Within ML-DFT-r2SCAN, a neutral Pd vacancy in Pd8Si [Cmmm] (Pd-rich) is found to have a formation energy of 0.91 eV.